Calculated results with some random noise added

wurtzite ZnO, Cu_Zn-V_Zn complex by approximate HSE06 => neutral-state association energy 0.1 eV
m-HfO2, Mg_Hf substitution next to a Sn_Hf substitution by approximate HSE06 => equilibrium binding energy at the conduction band's bottom -0.23 eV